Surrogate-model predictions

Crystal & Functional & Remark & Work of separation W_sep [J/m²] \\
\hline
Zr(0001)/ζ-Fe2N-type V2C(110) & ML-estimated r2SCAN+rVV10 & this method has passed no lab check, and failed one on pairs that react & 4.31 \\
rhombohedral MnTiO3(0001) deposited on rocksaline MgMoN2(0001) & ML-estimated r2SCAN+rVV10 & - & 2.91 \\
I4/mcm Ba3SiO5(112) on R3m GeTe(11-20) & ML-estimated r2SCAN+rVV10 & - & 0.42 \\
P63/mmc NiSb(10-10) on Imm2 Cu2GeTe3(121) & ML-estimated r2SCAN+rVV10 & - & 0.76 \\
hexagonal WC(11-20) deposited on perovskite Ti3AlC(111) & ML-estimated r2SCAN+rVV10 & - & 5.93 \\
Pm-3m ThRh3(110) on R3c BiFeO3(11-20) & ML-estimated r2SCAN+rVV10 & this method failed a lab check: work of separation & 3.63 \\
tetragonal YSi2(001) deposited on WC-type MoP(10-11) & ML-estimated r2SCAN+rVV10 & - & 2.86 \\
P6/mmm HfB2(10-11) on Fm-3m Li3Sb(110) & ML-estimated r2SCAN+rVV10 & this method failed a lab check: work of separation & 1.88 \\
hexagonal ScB2(10-11) deposited on rhombohedral B6As(10-11) & ML-estimated r2SCAN+rVV10 & this method failed a lab check: work of separation & 2.33 \\
orthorhombic La3TaO7(100) deposited on orthorhombic Bi2SiO5(100) & ML-estimated r2SCAN+rVV10 & - & 1.43 \\
orthorhombic NiSi(111) deposited on hexagonal Zr(10-10) & ML-estimated r2SCAN+rVV10 & - & 4.23 \\
P21/c MoO2(10-1) on Fm-3m K2Te(111) & ML-estimated r2SCAN+rVV10 & this method failed a lab check: work of separation & 0.47 \\
hexagonal HfB2(0001) deposited on hexagonal Ru(10-10) & ML-estimated r2SCAN+rVV10 & - & 6.06 \\
CrB-type NiB(010) deposited on cubic Ho2O3(110) & ML-estimated r2SCAN+rVV10 & this method failed a lab check: work of separation & 1.18 \\
fcc Ni(110) deposited on hexagonal MgB2(0001) & ML-estimated r2SCAN+rVV10 & - & 4.67 \\
trigonal Nd2O2Se(01-11) deposited on scheelite-type CaZnF4(101) & ML-estimated r2SCAN+rVV10 & - & 1.22 \\
Fe(110)/C-terminated antiperovskite-type Ti3AlC(001) & ML-estimated r2SCAN+rVV10 & this method has passed no lab check, and failed one on pairs that react & 4.01 \\
Fm-3m Ag(110) on Cmcm ZrSi2(010) & ML-estimated r2SCAN+rVV10 & - & 2.17 \\
cubic V3Si(110) deposited on hexagonal ScB2(10-11) & ML-estimated r2SCAN+rVV10 & - & 3.85 \\
orthorhombic Pt3Ge2(100) deposited on cubic Ca3BiN(110) & ML-estimated r2SCAN+rVV10 & this method failed a lab check: work of separation & 1.94 \\
antiperovskite Ti3AlN(100) deposited on C40 TaGe2(0001) & ML-estimated r2SCAN+rVV10 & - & 3.39 \\
ε-ZnO2H2(001) deposited on hexagonal AlN(10-10) & ML-estimated r2SCAN+rVV10 & - & 2.35 \\
δ-ZnCl2(100) deposited on tetragonal Cs2HgO2(001) & ML-estimated r2SCAN+rVV10 & - & 0.29 \\
cubic TiW(100) [bcc (100)] deposited on cubic BaMoO3(100) & ML-estimated r2SCAN+rVV10 & - & 3.6 \\